Estimates for ideal, clean interfaces

tetragonal CoGa3(111)/hexagonal PbI2(0001) [4H polytype] by ML-r2SCAN+rVV10 (remark: this method failed a lab check: work of separation) -> ideal work of separation (W_sep) 0.4 J m⁻²
HfSi2(111)–In(101) interface by ML-r2SCAN+rVV10 (remark: this method has passed no lab check, and failed one on pairs that react) -> separation work 1.4 J m⁻²
Fm-3m TiC(100) on P4/mmm MnGa(001) by ML-r2SCAN+rVV10 -> ideal work of separation (W_sep) 3.1 J m⁻²
MoN(10−11)–AgMg(110) interface by ML-r2SCAN+rVV10 (remark: this method has passed no lab check, and failed one on pairs that react) -> separation work 2.4 J m⁻²
orthorhombic Pd7Se4(010)/orthorhombic IrGe(011) by ML-r2SCAN+rVV10 -> ideal work of separation (W_sep) 2.3 J m⁻²
hexagonal ZrB2(10-11)/tetragonal Y2BiO2(101) by ML-r2SCAN+rVV10 -> ideal work of separation (W_sep) 1.4 J m⁻²
Mo2C(101)–Ir(001) interface by ML-r2SCAN+rVV10 (remark: this method has passed no lab check, and failed one on pairs that react) -> separation work 5.1 J m⁻²
P42/nmc HfO2(100) on R-3m RbDyS2(10-14) by ML-r2SCAN+rVV10 -> ideal work of separation (W_sep) 1 J m⁻²
orthorhombic FeAl3Si2(100)/cubic TiN(100) by ML-r2SCAN+rVV10 -> ideal work of separation (W_sep) 1.3 J m⁻²
tetragonal BaTiO3(100)/trigonal CaZn2P2(0001) by ML-r2SCAN+rVV10 -> ideal work of separation (W_sep) 0.9 J m⁻²
cubic VH2(110)/cubic Mg3NF3(100) by ML-r2SCAN+rVV10 (remark: this method failed a lab check: work of separation) -> ideal work of separation (W_sep) 1.7 J m⁻²
fcc Au(110)/β′-TaRu(110) by ML-r2SCAN+rVV10 -> ideal work of separation (W_sep) 3.5 J m⁻²